Estimated by a model fitted to DFT

## Cu(111)/WB(112) (α-MoB type)
surrogate r2SCAN+rVV10 results
remark: this method has passed no lab check, and failed one on pairs that react
ideal work of separation (W_sep): 3.39 J/m2

## ZrSi(010) grown on YB₂(112̄0)
surrogate r2SCAN+rVV10 results
separation work: 2.53 J/m2